Neural-network predictions for possibly hypothetical materials (not simulated directly)

La₁₅Y₂Ag₆Ru₅WC₂ (C2) by ML-r2SCAN -> ε″ (interband, 5 eV) 5.98
Sr₂CaPt₇Al₂ (R3̄m) by ML-r2SCAN -> ε″ (interband, 5 eV) 4.93
Si2Cu2Mg2Au (C2/m) by ML-r2SCAN -> ε″ (interband, 5 eV) 6.50
ScTiGa₆ (Im3̄m) by ML-r2SCAN -> ε″ (interband, 5 eV) 11.1
Mg₃Zr₃Al₂Cu₁₆ (R3m) by ML-r2SCAN -> ε″ (interband, 5 eV) 7.05
SrPt₂HgSn (P2₁/m) by ML-r2SCAN -> ε″ (interband, 5 eV) 5.26
LaSc₂Pd₉ (P4/mmm) by ML-r2SCAN -> ε″ (interband, 5 eV) 9.2
Y₃PdZn₃Si₂ (P6̄2m) by ML-r2SCAN -> ε″ (interband, 5 eV) 8.05
Ba₂Pd₃CuGa₄ (P4̄m2) by ML-r2SCAN -> ε″ (interband, 5 eV) 5.05
Sr₂Au₄Fe₃Al (P4̄m2) by ML-r2SCAN -> ε″ (interband, 5 eV) 5.19
Cr₄WFe (F4̄3m) by ML-r2SCAN -> ε″ (interband, 5 eV) 13.3
Ac6Cd23Mo (Fm-3m) by ML-r2SCAN -> ε″ (interband, 5 eV) 4.20
Hf₄InN₂Te (P6̄m2) by ML-r2SCAN -> ε″ (interband, 5 eV) 7.63
BaCuSn (F4̄3m) by ML-r2SCAN -> ε″ (interband, 5 eV) 5.94
Cr₃Sb (Pmmm) by ML-r2SCAN+rVV10 -> ε″ (interband, 5 eV) 10.6
Sc₃Pd₇P₂ (Cmmm) by ML-r2SCAN -> ε″ (interband, 5 eV) 7.12
KBa₂ (P6₃/mmc) by ML-r2SCAN -> ε″ (interband, 5 eV) 0.96
LaSc₂Pt₂ (I4/mmm) by ML-r2SCAN -> ε″ (interband, 5 eV) 10.9
Pd₇GaGe₂Te₂ (I4/mmm) by ML-r2SCAN -> ε″ (interband, 5 eV) 5.27
WNiPt (P6̄) by ML-r2SCAN -> ε″ (interband, 5 eV) 11.1
Sc₃Pt₁₂Te (P4/mmm) by ML-r2SCAN -> ε″ (interband, 5 eV) 9.3
CaFe₂GePt₃C₂ (P1) by ML-r2SCAN -> ε″ (interband, 5 eV) 7.73
Sn₂SbSe₄ (Fdd2) by ML-r2SCAN+rVV10 -> ε″ (interband, 5 eV) 6.35
ThHg (Pm3̄m) by ML-r2SCAN -> ε″ (interband, 5 eV) 6.30
Sr₂Rh₂Pt (P4/mbm) by ML-r2SCAN -> ε″ (interband, 5 eV) 5.33
Nb2Ni9Pt (P4/mmm) by ML-r2SCAN -> ε″ (interband, 5 eV) 7.39
Y₆Zr₄In₆NiBPd₂ (P1) by ML-r2SCAN -> ε″ (interband, 5 eV) 7.81
NiAlInGa (Pmmm) by ML-r2SCAN -> ε″ (interband, 5 eV) 6.88
PdCu6Ni2 (Immm) by ML-r2SCAN -> ε″ (interband, 5 eV) 5.66
PrPt₃In₂ (Pnma) by ML-r2SCAN -> ε″ (interband, 5 eV) 7.63
Sc₃PdC (Cmcm) by ML-r2SCAN -> ε″ (interband, 5 eV) 7.85
Ca₂Sm₃Ru₆Pt (P422) by ML-r2SCAN -> ε″ (interband, 5 eV) 7.66